# Output of a DFT surrogate for real and hypothetical materials

Zr2Ni/AlSb(110) / ML-r²SCAN / interface energy: 0.09 J/m²